Output of a DFT surrogate for materials that may not exist (not simulated directly).

ML-r2SCAN+rVV10 with HSE06 band edges run on CuMnAs(100) [P4/nmm]/CsPbCl3(110) [Pm-3m] interface, fit 3 (remark: this method failed a lab check) finished: electron barrier = 0.5 eV
ML-r2SCAN+rVV10 run on (112) La2GeTe surface (P4/mmm) finished: surface energy = 0.8 J/m2
ML-HSE06 run on HgCd2Se3 (Cc), Li on Hg's site (remark: further charges may be stable) finished: transition level above valence band (0/-1) = 0.0 eV
ML-r²SCAN run on (110) Ga2Zr6BC surface (Fm-3m) finished: surface energy = 2.0 J/m2
ML-r²SCAN run on amorphous SiO2/HfO2 with an oxide layer of 50% Mg and 50% Te (remark: a learned potential made the glass; this method failed a lab check; the HfO2 is largely crystalline) finished: threshold shift = -0.52 V
ML-r²SCAN run on Hg3Pt5 (P4/mmm) finished: bulk modulus = 180 GPa
ML-G0W0 with spin-orbit coupling run on SnBaKRbBr2Cl4 (P-1) finished: predicted band gap = 5.2 eV
ML-r2SCAN, quasi-harmonic to first order run on Nd5Ge3C (P63/mcm) finished: mean linear thermal expansion at 300 K by r2SCAN = 11 10⁻⁶/K
ML-r2SCAN+rVV10 run on Ba6Na3Sn3Sb7O17 (R3), (0001) surface finished: ionization potential = 3.9 eV
ML-r²SCAN run on tantalum oxide trifluoride (TaOF3) (Cc) finished: predicted band gap = 4.8 eV
ML-r2SCAN+rVV10 run on (110) In32Sb31F surface (P-43m) finished: surface energy = 0.5 J/m2
ML-r²SCAN run on In6Si2Se7 (P-3) finished: shear modulus = 9 GPa